Hf4CN (space group I41md), neutral N vacancy, N-rich by ML-r²SCAN => E<sub>f</sub> 4.15 eV
T2-W<sub>5</sub>SiB<sub>2</sub>, neutral missing B atom, B-rich by ML-r²SCAN => E<sub>f</sub> 1.15 eV
tetragonal Mg<sub>2</sub>Ir<sub>5</sub>GeP<sub>2</sub> (space group No. 127), neutral missing Ir atom, Ir-rich by ML-r²SCAN => E<sub>f</sub> 0.39 eV
tetragonal CsLiMnS<sub>2</sub> (space group No. 119), neutral missing S atom, S-rich by ML-r²SCAN => E<sub>f</sub> 4.45 eV
tetragonal Ba<sub>3</sub>MgTe<sub>4</sub> (space group No. 121), neutral missing Te atom, Te-rich by ML-r2SCAN+rVV10 => E<sub>f</sub> 3.91 eV
Cu3SnO4 (space group C2/m), neutral O vacancy, O-rich by ML-r²SCAN => E<sub>f</sub> 3.23 eV
tetragonal Np<sub>2</sub>GaGe<sub>2</sub> (space group No. 127), neutral missing Ge atom, Ge-rich by ML-r²SCAN => E<sub>f</sub> 1.65 eV
monoclinic Sr<sub>2</sub>Hf<sub>3</sub>S<sub>8</sub> (space group No. 12), neutral missing S atom, S-rich by ML-r2SCANh => E<sub>f</sub> 4.47 eV
Cu2CdGeSeS3 (space group #8), neutral Ge-site vacancy, Ge-rich by ML-r²SCAN => E<sub>f</sub> 3.30 eV
monoclinic Na<sub>7</sub>BiMg<sub>2</sub>HgTeO<sub>12</sub> (space group No. 3), neutral missing O atom, O-rich by ML-r²SCAN => E<sub>f</sub> 1.79 eV
orthorhombic SrLaPd<sub>2</sub> (space group No. 59), neutral missing Sr atom, Sr-rich by ML-r²SCAN => E<sub>f</sub> 2.31 eV
monoclinic AgZn<sub>3</sub>AlTeS<sub>4</sub> (space group No. 8), neutral missing S atom, S-rich by ML-r²SCAN => E<sub>f</sub> 2.77 eV
La7YGe2Ir4 (space group I-42m), neutral Ir vacancy, Ir-rich by ML-r²SCAN => E<sub>f</sub> 1.67 eV
monoclinic Ge<sub>2</sub>PdPtSe<sub>8</sub> (space group No. 6), neutral missing Ge atom, Ge-rich by ML-r2SCAN+rVV10 => E<sub>f</sub> 2.12 eV
hexagonal Zr<sub>3</sub>Fe<sub>4</sub>Ge<sub>2</sub> (space group No. 189), neutral missing Ge atom, Ge-rich by ML-r²SCAN => E<sub>f</sub> 3.16 eV
orthorhombic Bi<sub>2</sub>MoO<sub>6</sub> (space group No. 29), neutral missing Mo atom, Mo-rich by ML-r²SCAN => E<sub>f</sub> 11.51 eV
LaIrGe3 (space group I4mm), neutral La vacancy, La-rich by ML-r²SCAN => E<sub>f</sub> 4.41 eV
rhombohedral Ca<sub>2</sub>Zr<sub>4</sub>Ta<sub>4</sub>C<sub>9</sub> (space group No. 166), neutral missing Ta atom, Ta-rich by ML-r²SCAN => E<sub>f</sub> 5.48 eV
zircon (ZrSiO<sub>4</sub>), neutral missing O atom, O-rich by ML-HSE06 => E<sub>f</sub> 5.94 eV
Tb2FeGa6 (space group Fm-3m), neutral Fe vacancy, Fe-rich by ML-r²SCAN => E<sub>f</sub> 0.46 eV
Ba2Be18Cu3Pt (space group P6/mmm), neutral Be vacancy, Be-rich by ML-r²SCAN => E<sub>f</sub> 0.88 eV
cubic BiGe (space group No. 221), neutral missing Bi atom, Bi-rich by ML-r²SCAN => E<sub>f</sub> 0.13 eV
triclinic BaAg<sub>2</sub>MnV<sub>2</sub>O<sub>8</sub> (space group No. 2), neutral missing Ag atom, Ag-rich by ML-r²SCAN => E<sub>f</sub> 0.60 eV
cubic Ag<sub>3</sub>AuSeS (space group No. 199), neutral missing Au atom, Au-rich by ML-r²SCAN => E<sub>f</sub> 0.81 eV
tetragonal MgIr<sub>2</sub>Ge<sub>2</sub> (space group No. 129), neutral missing Ir atom, Ir-rich by ML-r²SCAN => E<sub>f</sub> 0.95 eV
hexagonal KNbSe<sub>2</sub> (space group No. 194), neutral missing Se atom, Se-rich by ML-r2SCAN+D4 => E<sub>f</sub> 4.09 eV
LiYbNb2O6F (space group P2), neutral O vacancy, O-rich by ML-r²SCAN => E<sub>f</sub> 5.76 eV
tetragonal NaRaN (space group No. 131), neutral missing N atom, N-rich by ML-r²SCAN => E<sub>f</sub> 0.71 eV
tetragonal LiSrN (space group No. 131), neutral missing N atom, N-rich by ML-r²SCAN => E<sub>f</sub> 2.02 eV
rhombohedral CsYSc<sub>4</sub>Zr<sub>2</sub>N<sub>8</sub> (space group No. 148), neutral missing N atom, N-rich by ML-r²SCAN => E<sub>f</sub> 3.07 eV
cubic Nb<sub>2</sub>ScWO<sub>6</sub> (space group No. 225), neutral missing O atom, O-rich by ML-r²SCAN => E<sub>f</sub> 5.42 eV
Tl2Cu2GeSe4 (space group Ibam), neutral Cu vacancy, Cu-rich by ML-r²SCAN => E<sub>f</sub> 0.13 eV